The numbers that follow are not calculations or measurements: all are machine-learned estimates of what the specified method would give. Some random noise has been added.

Note on the complex formed by the Al interstitial and substitutional O in Si: binding energy (positive if they attract) (between neutral defects) with surrogate HSE06 is 4.06 eV.
[surrogate HSE06] The total binding energy (fully separated minus clustered, neutral charge states throughout) for a complex of one vacancy and one Al and one Se on adjoining lattice sites in diamond-cubic Ge (Fd-3m) is 3.2 eV.
Next is the defect in Si-I made by adding the Ti_i defect to the vacancy-dopant cluster N4V, where surrogate HSE06 puts the incremental binding energy (separate cluster and interstitial minus the combined complex, all neutral) at about 0.64 eV.
The binding energy (positive if they attract) (between neutral defects) obtained with surrogate HSE06 for a sulfur-on-silicon substitution next to the fluorine interstitial in zinc-blende Si₀.₅Ge₀.₅ (long-range-ordered alloy) is 1.34 eV.
The surrogate HSE06 number for the Eb for neutral pair from neutral constituents (energy released on pairing) of Crᵢ–Bᵢ in diamond-cubic Ge (Fd-3m) is 1.75 eV.
The surrogate HSE06 stepwise interstitial binding energy for the vacancy-centred C4V cluster in diamond-cubic Ge (Fd-3m) after capturing the Pd_i defect (remark: all defects neutral) is 2.3 eV.
The binding energy (positive if they attract) (between neutral defects) obtained with surrogate HSE06 for C on Si's site next to Mg on Si's site in zinc-blende SiGe (F-43m, an ordered alloy) is about 0.6 eV.
Next is an extra Ru atom between lattice sites added to a vacancy decorated with two N on adjacent substitutional sites in Si, where surrogate HSE06 puts the sequential binding energy (energy with which the preformed neutral cluster holds one further neutral interstitial) at 2.0 eV.
Surrogate HSE06 puts the trapping energy (energy released when the neutral cluster binds one more neutral interstitial) for a vacancy with four Sb on neighbouring lattice sites in Si-I after capturing an interstitial Na atom at 1.3 eV.
Going by surrogate HSE06, the association energy (neutral pair from neutral constituents, energy cost of separating the pair) for the (Hf_Ge–Au_Si) defect complex in zinc blende Si0.5Ge0.5 (ordered alloy structure) should be 1.12 eV.
With the surrogate HSE06 functional, the binding energy (positive if they attract) (between neutral defects) for Y at the Si position neighboring a Fe interstitial defect in zinc-blende SiGe (an ordered alloy) works out to about 1.6 eV.
This section concerns an extra Ti atom between lattice sites held at the dopant-decorated vacancy SiV in Ge, whose trapping energy (energy released when the neutral cluster binds one more neutral interstitial) in surrogate HSE06 is 3.9 eV.
What does surrogate HSE06 give for the pair binding energy for neutral pair from neutral constituents (positive means attraction) of an Al–B defect pair (Al_i–B_Si) in diamond cubic Si? 1.6 eV.
The surrogate HSE06 number for the binding energy (positive if they attract) (between neutral defects) of a complex of interstitial Na and interstitial Ag in α-Ge is about 0.71 eV.
Estimated binding energy (positive if they attract) (between neutral defects) for substitutional S on the Si site next to substitutional Pd on the Si site (S(Si)–Pd(Si)) in zinc-blende SiGe (alloy in an ordered configuration) (surrogate HSE06): 1.9 eV.
Question: For Be on Si's site next to interstitial vanadium in zinc-blende SiGe (F-43m, an ordered alloy), what is the binding energy (positive if they attract) (between neutral defects) in surrogate HSE06? Answer: 1.8 eV.
Surrogate HSE06 puts the binding energy (positive if they attract) (between neutral defects) for a C substitutional adjacent to a Co substitutional (C_Ge–Co_Ge) in diamond-cubic Ge (#227) at 0.3 eV.
Entry for diamond cubic silicon containing interstitial Au attached to a vacancy with one Bi on neighbouring lattice sites: surrogate HSE06 capture energy (drop in energy on adding one neutral interstitial to the neutral cluster) = about 4.6 eV.
